Machine-learning estimates

the UMn$_2$Ge$_2$(001) surface [I4/mmm] was studied in ML-r²SCAN, where its work function equals 3.06 eV. Sr(111)/MgTiO$_3$(10$\bar{1}$4) was studied in ML-r2SCAN+rVV10 (remark: this method failed a lab check), where its work of separation equals 1.20 J/m².